Compound	Space group	Theory	Remark	Result
Na2Cr2SiO6	C2/m	ML-r2SCAN meta-GGA	-	hole mass 8.6 m_e
orthorhombic Sr3MgIn(130) surface	Cmcm, no. 63	ML-r2SCAN meta-GGA	-	adsorption energy of H by r2SCAN -0.79 eV
In0.5Ga0.5Sb/AlAs0.5Sb0.5 on InP(001)	-	ML-HSE06 with spin–orbit coupling	this method failed a lab check	hole barrier from the first layer into the second 1.11 eV
Cu2CdSiTe4 (110) grown on BaI2 (001)	-	ML-r2SCAN+rVV10 with HSE06 band edges	-	valence offset (film less substrate) 1.22 eV
amorphous Zn51Sn23In22W4 oxide	-	ML-r2SCAN+rVV10	a learned potential made the glass	density 6.36 g/cm³
2L-TaRuS4	-	ML-r2SCAN+rVV10	this method failed a lab check	work of separation 0.364 J/m²
orthorhombic Rb3CeAs2O6	P2_12_12_1, no. 19	ML-r2SCAN meta-GGA	-	electron effective mass 9.8 m_e
AlAs/In0.5625Al0.1875Ga0.25As on Ge(110)	-	ML-HSE06 with spin–orbit coupling	this method failed a lab check	hole barrier from the first layer into the second -0.69 eV